Surrogate-model predictions

| Crystal | Space group | Case | Functional | Result |
|---|---|---|---|---|
| wurtzite AlN | P63mc | Ti on the Al sublattice as a nearest neighbour of the Ni interstitial | estimated HSE06 | binding energy (positive if they attract) (Ti_Al(+1) + Ni_i(0) → Ti_Al–Ni_i(+1)) 0.41 eV |
| cassiterite (SnO2) | - | nearest-neighbor pair of a S_O substitution and substitutional In on the Sn sublattice | ML-estimated HSE06 | stabilization energy of the pair in In_Sn(-1) + S_O(+2) → In_Sn–S_O(+1) 1.21 eV |